Surrogate-model predictions

Formula	Functional	Remark	Work of separation [J/m²]
Imma Zn2SnO4(001) [spinel (100)] on I4/mmm Sr2ZnN2(001)	ML-predicted r2SCAN+rVV10	-	1.78
Cmcm ZrGe2(010) on Im-3m V(100)	ML-predicted r2SCAN+rVV10	-	3.94
YSi2 (103) (I41/amd)/NiB (111) (Cmcm) junction	ML-predicted r2SCAN+rVV10	-	2.18
Ti(0001) on B-ended ScB2(11−21) (aluminium diboride structure)	ML-predicted r2SCAN+rVV10	this method has passed no lab check, and failed one on pairs that react	5.29